Compound  Symmetry  Case  Method  Remark  Result
LaPd4Hf2Al  R-3m  -  ML-r2SCAN  -  absorption of a small sphere in water (700 to 1350 nm) 5.1 μm²/μm³
Nb4O15Ra5  P-3m1  radium self-interstitial (Ra_i), defect formation energy minimized over growth conditions  ML-r²SCAN with HSE06 band edges  further charges may be stable  formation energy with Fermi level at valence band top (charge 0) 6.9 eV